The numbers that follow are not calculations or measurements: all are machine-learned estimates of what the specified method would give. Some random noise has been added.

Entry for a vacancy whose nearest neighbours include two Te in Si-I with the Fe_i defect attached: surrogate HSE06 hybrid DFT trap binding energy (last interstitial only, all species neutral, positive if trapped) = 2.2 eV.
In this work, the pair binding energy (energy released on pairing) for neutral defects for F on Ge's site next to Si on Ge's site in diamond-cubic Ge (Fd-3m) at the surrogate HSE06 hybrid DFT level is 0.57 eV.
According to surrogate HSE06 hybrid DFT, the binding energy (energy released on pairing) for neutral pair from neutral constituents for Ni on Ge's site next to interstitial H in alpha-quartz GeO2 (P3121) equals about 4.0 eV.
We consider Y on Si's site next to interstitial N in zinc-blende SiGe (F-43m, an ordered alloy), for which the surrogate HSE06 hybrid DFT binding energy for neutral defects (positive if bound) is 1.9 eV.
In the surrogate HSE06 hybrid DFT description of Zn_W–Co_i in 2H-tungsten diselenide, the complex binding energy for neutral pair from neutral constituents (positive means attraction) is about 2.3 eV.
Method: surrogate HSE06 hybrid DFT; property: interstitial binding energy (relative to the existing neutral cluster and a distant neutral interstitial, positive if bound); structure: a cluster of two Be substituted next to a vacancy in α-germanium after capturing one carbon atom in an interstitial position; value: about 4.4 eV.
When a complex of substitutional tin on the hafnium site and an oxygen vacancy defect (SnHf–VO) in hafnia (No. 29) is treated with surrogate HSE06 hybrid DFT, the pair binding energy (neutral pair from neutral constituents, positive if bound) is 0.2 eV.
Entry for silver (111) in contact with lanthanum indate (010) (orthorhombic perovskite structure) across an interface containing sulfur at a coverage of 2/3 ML (remark: not checked against measurements): surrogate r2SCAN meta-GGA interfacial work of separation (both surfaces relaxed, impurity retained by the one that binds it more strongly) = 0.7 J/m².
The table lists the surrogate HSE06 hybrid DFT neutral-interstitial binding energy for the complex formed when an interstitial silver atom joins the Bi3V cluster in α-Ge as 1.2 eV.
With exchange and correlation described by surrogate HSE06 hybrid DFT, the binding energy (positive if they attract) (between neutral defects) for the Pt–W complex (Pt$_{\mathrm{i}}$–W$_{\mathrm{Si}}$) in diamond cubic Si (#227) is 1.9 eV.
Here the binding energy of the complex for neutral pair from neutral constituents (positive means attraction) for the complex formed by germanium-site tungsten and germanium-site gallium in zincblende Si0.5Ge0.5 (an ordered alloy) is given by surrogate HSE06 hybrid DFT as about 0.33 eV.
For a carbon–chlorine defect pair (C$_{i}$–Cl$_{i}$) in Ge, the binding energy (positive if they attract) (between neutral defects) at the surrogate HSE06 hybrid DFT level of theory is 1.01 eV.
Using surrogate HSE06 hybrid DFT, we find that the attachment energy (one extra neutral interstitial joining a neutral cluster, positive if bound) for the complex formed when an extra nickel atom between lattice sites joins the dopant-decorated vacancy Mg2V in elemental silicon-I is 1.93 eV.
Surrogate HSE06 hybrid DFT predicts the binding energy E_b for neutral pair from neutral constituents (energy released on pairing) for a Li–C defect pair (Li_i–C_Si) in silicon to be about 0.4 eV.
What does surrogate HSE06 hybrid DFT give for the pair binding energy (> 0 is attractive) for neutral defects of Hf on Y's site next to Ni on Y's site in cubic Y2O3 (Ia-3)? about 1.5 eV.
Result for an overlayer of tin (100) on hafnium disilicide (111) (C49 structure) with oxygen impurities at 3.5e14 cm⁻² at the buried interface (remark: this method has passed no lab check, and failed one on pairs that react), surrogate r2SCAN+rVV10 level, relaxed separation work: 1.03 J/m².
If you need the binding energy (positive if they attract) (between neutral defects) for Br on Ge's site next to Sn on Ge's site in diamond-cubic Ge (Fd-3m), surrogate HSE06 hybrid DFT gives about 0.9 eV.
The entry for gold (001)/iridium oxide (110) (rutile structure) with 8.8e14 atoms/cm² of oxygen between film and substrate (remark: this method has passed no lab check, and failed one on pairs that react) records the surrogate r2SCAN+rVV10 relaxed separation energy per unit area as 1.9 J/m².
